Machine-learning estimates, not calculations

film of Sc2C(0001) on Sr3V2O8(0001) by surrogate r²SCAN+rVV10 (remark: this method failed a lab check: work of separation) → W_sep 1.2 J/m²
film of hexagonal CdS(0001)A on SrZn2P2(0001) by surrogate r²SCAN+rVV10 → W_sep 0.7 J/m²
film of Pt(100) on GdInO3(10-10) by surrogate r²SCAN+rVV10 (remark: this method failed a lab check: work of separation) → W_sep 2.1 J/m²
film of Cu(100) on Sc5Ge3(10-11) by surrogate r²SCAN+rVV10 → W_sep 2.5 J/m²
film of ScB2(10-11) on TiAlN2(001) [rock salt (100)] by surrogate r²SCAN+rVV10 → W_sep 2.6 J/m²
film of Ag3Sn(100) on YZn(100) by surrogate r²SCAN+rVV10 → W_sep 2.3 J/m²
Fm-3m Cu(111) on Pm-3m YZn(100) by surrogate r²SCAN+rVV10 → W_sep 3 J/m²
film of SrZn2P2(10-11) on MgSiN2(100) by surrogate r²SCAN+rVV10 → W_sep 1.1 J/m²
film of Zr2Si(001) on ThTe(111) by surrogate r²SCAN+rVV10 → W_sep 2.3 J/m²
AgMg(110)–NbC(110) interface by surrogate r²SCAN+rVV10 (remark: this method has passed no lab check, and failed one on pairs that react) → W_sep 2.6 J/m²
P4/mbm Nb3B2(110) on P-3m1 Sc2C(0001) by surrogate r²SCAN+rVV10 → W_sep 3.8 J/m²
film of Ru(10-11) on Ta2Ni(110) by surrogate r²SCAN+rVV10 → W_sep 6.1 J/m²